Surrogate-model predictions

estimated HSE06 hybrid DFT predicts that a Cd_B-Hᵢ pair in h-BN (P6₃/mmc, hexagonal) (remark: shallow levels aren't counted) has a (0/2−) charge transition level above the VBM of 4.75 eV. ML-predicted HSE06 hybrid DFT gives a Fe_Al-Hf_Al pair in wurtzite AlN (P6₃mc, hexagonal) (remark: shallow levels aren't counted) a (−/2−) charge transition level above the VBM of 5.57 eV. ML-HSE06 hybrid DFT gives a Li_C-Cᵢ pair in cubic diamond (C) (remark: shallow levels aren't counted) a (+/0) charge transition level above the VBM of 2.75 eV. estimated HSE06 hybrid DFT predicts that a Li_Ti-P_O pair in anatase TiO₂ (remark: shallow levels aren't counted) has a (4+/2+) charge transition level above the VBM of 2.19 eV. ML-HSE06 hybrid DFT predicts that As on Si's site next to Hf on Si's site in α-quartz SiO2 (P3221) (remark: shallow levels aren't counted) has a (+/−) charge transition level above the VBM of 4.12 eV. surrogate HSE06 hybrid DFT gives a Cl_N-Nᵢ pair in wurtzite GaN (P6₃mc, hexagonal) (remark: shallow levels aren't counted) a (3+/+) charge transition level above the VBM of 0.26 eV. estimated HSE06 hybrid DFT predicts that a N_O-Se_O pair in HfZrO₄ (Pc, monoclinic) (alloy with ordered site occupancy) (remark: shallow levels aren't counted) has a (3+/+) charge transition level above the VBM of 1.86 eV. surrogate HSE06 hybrid DFT gives a Te_C-Cuᵢ pair in 4H-SiC (remark: shallow levels aren't counted) a (3+/+) charge transition level above the VBM of 1.55 eV. ML-predicted HSE06 hybrid DFT predicts that Al on Si's site next to Mg on Si's site in diamond cubic Si (Fd-3m) (remark: shallow levels aren't counted) has a (0/−) charge transition level above the VBM of 0.39 eV. ML-HSE06 hybrid DFT gives a Ca_Al-Oᵢ pair in alpha-Al₂O₃ (R3̄c, rhombohedral) (remark: shallow levels aren't counted) a (+/0) charge transition level above the VBM of 0.91 eV. ML-predicted HSE06 hybrid DFT predicts that a Sb_Ga-Hᵢ pair in monoclinic Ga₂O₃ (remark: shallow levels aren't counted) has a (3+/+) charge transition level above the VBM of 2.89 eV. ML-HSE06 hybrid DFT predicts that an In_Si-Sc_Si pair in β-Si₃N₄ (P6₃/m, hexagonal) (remark: shallow levels aren't counted) has a (0/−) charge transition level above the VBM of 0.64 eV. estimated HSE06 hybrid DFT gives a K_In-N_O pair in c-In₂O₃ (remark: shallow levels aren't counted) a (+/0) charge transition level above the VBM of 2.21 eV. ML-predicted HSE06 hybrid DFT gives the complex formed by a gallium substitutional on oxygen and vanadium in an interstitial position in cubic Y₂O₃ (remark: shallow levels aren't counted) a (8+/6+) charge transition level above the VBM of 1.33 eV. ML-predicted HSE06 hybrid DFT gives a Mg_Ga-Re_In pair in CuAu-I ordered InGaAs₂ (P4̄m2, tetragonal) (alloy with ordered site occupancy) (remark: shallow levels aren't counted) a (+/0) charge transition level above the VBM of 0.38 eV. ML-estimated HSE06 hybrid DFT gives a C_Ge-Cl_O pair in argutite (GeO₂) (remark: shallow levels aren't counted) a (+/0) charge transition level above the VBM of 3.66 eV. ML-HSE06 hybrid DFT gives C on Al's site next to Zr on Al's site in rhombohedral LaAlO3 (R-3c) (remark: shallow levels aren't counted) a (2+/0) charge transition level above the VBM of 4.44 eV. ML-estimated HSE06 hybrid DFT gives Ti on Hf's site next to interstitial H in monoclinic HfO2 (P21/c) (remark: shallow levels aren't counted) a (0/2−) charge transition level above the VBM of 4.39 eV. ML-predicted HSE06 hybrid DFT gives an Al_Mo-Sᵢ pair in 2H-MoS₂ (remark: shallow levels aren't counted) a (−/2−) charge transition level above the VBM of 1.24 eV. estimated HSE06 hybrid DFT predicts that As on O's site next to a vacancy of Zr in monoclinic ZrO2 (P21/c) (remark: shallow levels aren't counted) has a (3−/5−) charge transition level above the VBM of 3.81 eV. estimated HSE06 hybrid DFT gives a La_Sc-Mg_Sc pair in cubic Sc₂O₃ (remark: shallow levels aren't counted) a (0/−) charge transition level above the VBM of 0.88 eV. ML-HSE06 hybrid DFT predicts that a Ga_Si-Ga_Zr pair in zircon (ZrSiO₄) (remark: shallow levels aren't counted) has a (+/0) charge transition level above the VBM of 0.26 eV. ML-estimated HSE06 hybrid DFT predicts that an As_Si-S_Si pair in zinc-blende SiGe (alloy with ordered site occupancy) (remark: shallow levels aren't counted) has a (2+/+) charge transition level above the VBM of 0.37 eV. estimated HSE06 hybrid DFT predicts that interstitial K next to interstitial Na in zinc-blende GaP (F-43m) (remark: shallow levels aren't counted) has a (2+/0) charge transition level above the VBM of 2.15 eV.